## Sr4Cu2Zn3 (space group C2/m)
ML-DFT-r2SCAN results
enthalpy of formation: -0.12 eV/atom

## tin(IV) fluoride (space group I4/mmm)
ML-r2SCAN+rVV10 results
hole eff. mass: 4.2 m_e

## rubidium phosphide(100) surface (space group Fm-3m)
ML-r2SCAN+rVV10 results
E_vac − E_VBM: 1.55 eV

## ScBiSi (space group P-6m2)
ML-DFT-r2SCAN results
orientation-averaged linear expansion coefficient α(300 K): 14.0 10⁻⁶/K

## Ca2YSbO6(12-32) surface (space group R3), from the bulk band edges
ML-DFT-HSE06 results
E_vac − E_VBM: 6.70 eV

## Sr2Ca17Ge2Ru3 (space group Pnma)
ML-r2SCAN+rVV10 results
bulk modulus B: 25.6 GPa

## monolayer GeSe on HfSiS
ML-r2SCAN+rVV10 results
rigid work of separation: 0.36 J/m2

## NiGe on AlN(10-10)
ML-r2SCAN with HSE06 band edges results
remark: this method failed a lab check
n-type SBH: 2.77 eV

## TeTa5Nb6 (space group Immm)
ML-DFT-r2SCAN results
enthalpy of formation: -0.03 eV/atom

## Ca2MgMnSe4 (space group P2/m)
ML-DFT-r2SCAN results
remark: without LO-TO splitting
highest-frequency Γ mode without LO–TO splitting: 265 cm^-1

## scandium oxychloride(01-15) surface (space group R-3m)
ML-r2SCAN+rVV10 results
E_vac − E_VBM: 7.52 eV

## Sr6Cu2O5 (strontium copper oxide) (space group P222), (011) facet
ML-RPBE results
DFT-RPBE adsorption energy E_ads of H: -0.42 eV

## KRaNdSi2O7 (space group P21/c), Si-site Al (AlSi)
ML-r2SCAN with HSE06 band edges results
remark: further charges may be stable; 4f levels left out
E(0/-) - E_VBM: 1.10 eV

## YGaAg intermetallic (space group Pnma)
ML-DFT-r2SCAN results
ρ(300 K): 40.6 μΩ-cm

## BL Li2Sn(OF)6
ML-r2SCAN+rVV10 results
remark: this method failed a lab check
reversible work of separation per unit interface area: 0.305 J/m2

## Ag3TaO2Te2 (space group Cmm2), Ta vacancy (VTa)
ML-DD-RSH-CAM results
remark: further charges may be stable
E(+/0) - E_VBM: 0.40 eV